Predictions of a model fitted to DFT for materials that may not exist (not first-principles results).

Al2C2Mg (P-3m1), interstitial hydrogen atom (H(i)), defect formation energy minimized over growth conditions
functional: ML-r²SCAN with HSE06 band edges
remark: further charges may be stable
formation energy ΔEf with the Fermi level at the center of the bandgap: 1.7 eV

RuTi on an a-ZrO2 substrate
functional: ML-DFT (r2SCAN)
remark: a learned potential made the glass; this method failed a lab check
effective metal work function: 3.9 eV

AlGa3N4 (Pmn2_1), (210) facet
functional: an ML model of the study of adsorption in HSE06+D4 (starting from r²SCAN's structures)
adsorption energy ΔE_S calculated with HSE06+D4: -0.3 eV

MgIr2 contact to AlP(001)
functional: ML-DFT (r2SCAN)
interfacial energy: 0.6 J m⁻²

BCu2GaS4 (I-4)
functional: ML-hybrid DFT (HSE06)
E_f: -0.6 eV per atom

AlAs1−xPx (x = 0.8125)/Al0.25Ga0.75As0.125P0.875, strained to GaSb (001)
functional: ML-HSE06 with spin–orbit coupling
remark: this method failed a lab check
CBO (Al0.25Ga0.75As0.125P0.875 relative to AlAs0.1875P0.8125): 0.0 eV

CuGe2Li3S12SiSr3Zn (P1)
functional: ML-DFT (r2SCAN)
estimated VBM–CBM gap: 2.4 eV

GaIr4LaNi5Ti (R-3m)
functional: ML-DFT (r2SCAN)
modulus of elasticity in shear: 80 GPa

Dy5GaS4 (I4/m)
functional: ML-DFT (r2SCAN)
unscreened plasma frequency ωp from the r²SCAN functional: 4.0 eV

ScZn contact to Si(001), with Sr segregated at the interface
functional: ML-r²SCAN with HSE06 band edges
remark: this method failed a lab check
n-type barrier height: 0.1 eV

amorphous SiO2/HfO2 with an oxide layer of 75% Ti and 25% B
functional: ML-DFT (r2SCAN)
remark: a learned potential made the glass; this method failed a lab check; the HfO2 is largely crystalline
ΔVth: -0.10 V

SrTiO3 (Amm2), (124) surface
functional: an ML model of the study of adsorption in HSE06 (starting from r²SCAN's structures)
adsorption energy E_ads of H at the HSE06 level: 0.1 eV

Pt(111) on a Ta-terminated TaN(0001) (ε-TaN structure) substrate
functional: ML-r²SCAN+rVV10
remark: this method failed a lab check
separation work: 6.3 J m⁻²

InP/In0.75Al0.1875Ga0.0625As, strained to In0.3125Ga0.6875P (001)
functional: ML-HSE06 with spin–orbit coupling
remark: this method failed a lab check
VBO (InP relative to In0.75Al0.1875Ga0.0625As): -0.5 eV

Pd3GaSn2 (Cmcm), neutral Sn vacancy, Sn-rich
functional: ML-DFT (r2SCAN)
energy of formation: 1.8 eV

melt-quenched amorphous iron-molybdenum-boron (73 at.% Fe, 17 at.% Mo and 10 at.% B)
functional: ML-DFT (r2SCAN)
remark: a learned potential made the glass; the modulus is about 15% above a fully relaxed glass's
elastic modulus (E): 156 GPa